compound; symmetry; method; formation enthalpy [eV atom⁻¹]
In₇BiAsP₁₁; I-42m; ML-r2SCAN meta-GGA; -0.17